A fitted model's guesses (not calculations).

- single-layer phosphorene contacted by Rh (100): ML-r2SCAN+rVV10 unrelaxed work of separation 4.76 J/m²
- Zr4Mo3C2N2 (space group I4/mmm): ML-r²SCAN estimated band gap 0.00 eV
- (001) BaAu₂Bi₂ surface (space group P4/nmm, No. 129): an ML model of the study of adsorption in HSE06 (starting from r2SCAN's structures) adsorption energy of H by HSE06 0.08 eV
- Li2Cr6TeH12S3O28 (space group P63mc): ML-r2SCAN+U mean electron mass 7.8 electron masses
- Cs₃Al₄As₃P₈ (space group P6₃mc, No. 186): ML-HSE06 electronic permittivity 6.63
- KLuS₂ (0001) on ZnRh₂O₄ (100): ML-r2SCAN+rVV10 (remark: this method failed a lab check) work of separation 1.13 J/m²
- (110) Cs₇LiHg₆F₂₀ surface (space group I4/mmm, No. 139), from the bulk band edges: ML-HSE06 ionization potential 7.04 eV
- Ag₂MgSiS₄ (space group P1, No. 1), S_Si defect: ML-HSE06 (remark: further charges may be stable) transition level above valence band (0/-1) 1.46 eV
- BaZrO₃ (110)/CdCN₂ (01-12) stack, coincidence cell 2: ML-r2SCAN+rVV10 with HSE06 band edges valence offset (film less substrate) -1.20 eV
- (11-2) CsTa(PO₄)₂ surface (space group C2/m, No. 12), from the bulk band edges: ML-r²SCAN ionization potential 8.25 eV
- TiPdGe/AlN (0001) metal-semiconductor junction: ML-r2SCAN with HSE06 band edges (remark: this method failed a lab check) electron barrier 2.82 eV
- H3C7N3O4 (space group Pbcn), Al on H's site: ML-r2SCAN with HSE06 band edges (remark: further charges may be stable) transition level above valence band (0/-1) 2.76 eV